Estimates, from a fitted model

# ML-estimated forbidden gap [eV]; ML-estimated Debye θ [K]
Rb3ScIn4S9: 2.74 218
BaBe2Sb2: 0.54 279
InAs0.97Ge0.03: 0.47 244
Rb2WBr5.77I0.23: 1.36 120
Eu3FeO7: 2.03 376
Rb0.95Cs0.05SmZnTe3 (Cmcm): 1.73 153
GaAs0.51Sb0.49: 0.80 301
K2Cu3S4O12: 2.91 290